Surrogate-model predictions

We ran surrogate r2SCAN+rVV10 on a film of Hf₃Al₃C₅(0001) on CaF₂(111) (remark: this method failed a lab check: work of separation) and found that its work per unit area to separate the interface into two free surfaces is 1.3 J/m2. We ran surrogate r2SCAN+rVV10 on Pnma Pd3B(001) on P6/mmm HfB2(0001) and found that its work per unit area to separate the interface into two free surfaces is 4.8 J/m2. When Fm-3m Li2S(110) on F-43m InSb(110) is calculated with surrogate r2SCAN+rVV10, the work per unit area to separate the interface into two free surfaces is 0.3 J/m2. When Fm-3m Cu(111) on P-6m2 WC(10-10) is calculated with surrogate r2SCAN+rVV10, the work per unit area to separate the interface into two free surfaces is 3.6 J/m2. When I41/amd Sn(110) on Cmcm FeAl6(100) is calculated with surrogate r2SCAN+rVV10, the work per unit area to separate the interface into two free surfaces is 1.5 J/m2. We ran surrogate r2SCAN+rVV10 on a film of SrAg₅(0001) on Ca₃VN₃(010) (remark: this method failed a lab check: work of separation) and found that its work per unit area to separate the interface into two free surfaces is 1 J/m2. We ran surrogate r2SCAN+rVV10 on Pnma ZrPtGe(001) on P41212 Ti5Si4(001) and found that its work per unit area to separate the interface into two free surfaces is 3.8 J/m2. When Pb(111) in contact with rock salt-type VN(110) is calculated with surrogate r2SCAN+rVV10 (remark: this method has passed no lab check, and failed one on pairs that react), the reversible work per unit area to separate the interface into two free surfaces is 1.5 J/m2. We ran surrogate r2SCAN+rVV10 on Pm-3m Fe4N(110) on P4/mmm MnPt(101) and found that its work per unit area to separate the interface into two free surfaces is 3.6 J/m2. When Ru(0001) in contact with zircon-type HfSiO₄(100) is calculated with surrogate r2SCAN+rVV10 (remark: this method failed a lab check: a work of adhesion's change between two substrates), the reversible work per unit area to separate the interface into two free surfaces is 1 J/m2. We ran surrogate r2SCAN+rVV10 on a film of LaPt₂(111) on YIr₂(111) and found that its work per unit area to separate the interface into two free surfaces is 4.2 J/m2. When a film of YNi₂(110) on BaNbO₃(111) is calculated with surrogate r2SCAN+rVV10, the work per unit area to separate the interface into two free surfaces is 2.8 J/m2. When a film of VN(100) on Ge₂Sb₂Te₅(0001) is calculated with surrogate r2SCAN+rVV10 (remark: this method failed a lab check: work of separation), the work per unit area to separate the interface into two free surfaces is 0.6 J/m2. When a film of Ta₄N₅(100) on CaAgAs(101̄0) is calculated with surrogate r2SCAN+rVV10 (remark: this method failed a lab check: work of separation), the work per unit area to separate the interface into two free surfaces is 2.3 J/m2. When a film of YZn(110) on CuAu₃(110) is calculated with surrogate r2SCAN+rVV10, the work per unit area to separate the interface into two free surfaces is 3.4 J/m2. We ran surrogate r2SCAN+rVV10 on a film of WC(112̄0) on RuB₂(100) and found that its work per unit area to separate the interface into two free surfaces is 4.1 J/m2. We ran surrogate r2SCAN+rVV10 on a film of Ti₂AlN(0001) on PdGe(011) and found that its work per unit area to separate the interface into two free surfaces is 3.5 J/m2. When a film of Fe(100) on NbAs(001) is calculated with surrogate r2SCAN+rVV10, the work per unit area to separate the interface into two free surfaces is 4.2 J/m2. We ran surrogate r2SCAN+rVV10 on a film of ZrW₂(110) on PtCoO₂(0001) and found that its work per unit area to separate the interface into two free surfaces is 7.1 J/m2. When a film of Pd₃S(001) on Cu₆Sn₅(001) is calculated with surrogate r2SCAN+rVV10, the work per unit area to separate the interface into two free surfaces is 2.6 J/m2. We ran surrogate r2SCAN+rVV10 on Fd-3m Bi2Ru2O7(111) on P63/mmc Zr2N2S(0001) (remark: this method failed a lab check: work of separation) and found that its work per unit area to separate the interface into two free surfaces is 2.4 J/m2. We ran surrogate r2SCAN+rVV10 on a film of Ru₅Si₃(010) on GaAs(100) (remark: this method failed a lab check: work of separation) and found that its work per unit area to separate the interface into two free surfaces is 2.4 J/m2. We ran surrogate r2SCAN+rVV10 on a film of ZnTiO₃(101̄4) on MgSc₂S₄(110) and found that its work per unit area to separate the interface into two free surfaces is 1.3 J/m2. When Pnma Ni2Ge(001) on Pm-3m TmAu(100) is calculated with surrogate r2SCAN+rVV10, the work per unit area to separate the interface into two free surfaces is 3.6 J/m2. We ran surrogate r2SCAN+rVV10 on P63/mmc Be(0001) on Pnma PdGe(011) and found that its work per unit area to separate the interface into two free surfaces is 1.9 J/m2. We ran surrogate r2SCAN+rVV10 on a film of Sn(101) on Co₂Si(101) and found that its work per unit area to separate the interface into two free surfaces is 2.9 J/m2. We ran surrogate r2SCAN+rVV10 on a film of BaPd(010) on MnPt(001) and found that its work per unit area to separate the interface into two free surfaces is 1.8 J/m2. When a film of Ta(100) on TbAsO₄(110) is calculated with surrogate r2SCAN+rVV10 (remark: this method failed a lab check: work of separation), the work per unit area to separate the interface into two free surfaces is 2.3 J/m2. When a film of KCl(100) on ZnWO₄(110) is calculated with surrogate r2SCAN+rVV10, the work per unit area to separate the interface into two free surfaces is 0.5 J/m2. We ran surrogate r2SCAN+rVV10 on a film of PbF₄(001) on BeS(100) and found that its work per unit area to separate the interface into two free surfaces is 1.6 J/m2. We ran surrogate r2SCAN+rVV10 on a film of RuAs₂(001) on InP(110) and found that its work per unit area to separate the interface into two free surfaces is 1.5 J/m2. We ran surrogate r2SCAN+rVV10 on a film of KPrO₂(101̄4) on tetragonal ZrO₂(100) and found that its work per unit area to separate the interface into two free surfaces is 1.5 J/m2.